Estimated by a model fitted to DFT

1. Pb (100)/Ge (111) interface: ML-estimated r²SCAN+rVV10 (remark: this method failed a lab check: work of separation) work of separation 1.33 J/m²
2. NiAl (111)/VB2 (10-12) interface: ML-estimated r²SCAN+rVV10 work of separation 3.97 J/m²
3. TaB (010)/CdZnTe2 (100) [zincblende (110)] interface: ML-estimated r²SCAN+rVV10 (remark: this method failed a lab check: work of separation) work of separation 2.28 J/m²
4. WB (112)/PtGe2 (110) interface: ML-estimated r²SCAN+rVV10 work of separation 2.19 J/m²
5. TiTe2 (0001)/Pd20Te7 (11-20) interface: ML-estimated r²SCAN+rVV10 work of separation 0.93 J/m²
6. NbP (101)/AuSn4 (001) interface: ML-estimated r²SCAN+rVV10 work of separation 1.86 J/m²
7. Pm-3n Nb3Au(110) on C2221 Y3TaO7(100): ML-estimated r²SCAN+rVV10 (remark: this method failed a lab check: work of separation) work of separation 2.46 J/m²
8. Ni3N (10-11)/OsAl2 (101) interface: ML-estimated r²SCAN+rVV10 (remark: this method failed a lab check: work of separation) work of separation 4.82 J/m²
9. Be (0001)/LaCuOS (102) interface: ML-estimated r²SCAN+rVV10 (remark: this method failed a lab check: work of separation) work of separation 1.4 J/m²
10. P4/mmm FePt(001) on P42/mnm TiO2(110): ML-estimated r²SCAN+rVV10 (remark: this method failed a lab check: work of separation) work of separation 1.91 J/m²
11. HoTl (110)/Ba3SnO (110) interface: ML-estimated r²SCAN+rVV10 work of separation 1.07 J/m²
12. Rb2S (111)/RhF3 (01-12) interface: ML-estimated r²SCAN+rVV10 work of separation 0.95 J/m²
13. Fd-3m LiGa(100) on Cmcm ZrGe2(010): ML-estimated r²SCAN+rVV10 work of separation 1.99 J/m²
14. Nb3Sn (100)/Nb (100) interface: ML-estimated r²SCAN+rVV10 work of separation 4.23 J/m²
15. RhTe (10-10)/CaTi2O4 (021) interface: ML-estimated r²SCAN+rVV10 work of separation 2.04 J/m²
16. Ta2AlC (0001)/Ti5Se4 (100) interface: ML-estimated r²SCAN+rVV10 work of separation 2.18 J/m²
17. MgPd (100)/Ni3P (100) interface: ML-estimated r²SCAN+rVV10 work of separation 3.43 J/m²
18. PtGe (001)/trigonal La2O3 (01-11) interface: ML-estimated r²SCAN+rVV10 (remark: this method failed a lab check: work of separation) work of separation 1.11 J/m²
19. SrSb2O6 (10-11)/HfSe3 (10-1) interface: ML-estimated r²SCAN+rVV10 work of separation 0.55 J/m²
20. Pnma Ni2Si(100) on I41/amd TiO2(101): ML-estimated r²SCAN+rVV10 (remark: this method failed a lab check: work of separation) work of separation 1.21 J/m²
21. Pm-3m YbPd(111) on Pm-3m KMgF3(110): ML-estimated r²SCAN+rVV10 (remark: this method failed a lab check: work of separation) work of separation 0.92 J/m²
22. Cu2SiSe3 (010)/CuGaS2 (101) interface: ML-estimated r²SCAN+rVV10 work of separation 0.39 J/m²
23. CuAu(101) on B-ended MgB2(0001) (aluminium diboride structure): ML-estimated r²SCAN+rVV10 (remark: this method has passed no lab check, and failed one on pairs that react) work of separation 3.16 J/m²
24. RbLuO2 (10-14)/Th3N4 (0001) interface: ML-estimated r²SCAN+rVV10 work of separation 0.96 J/m²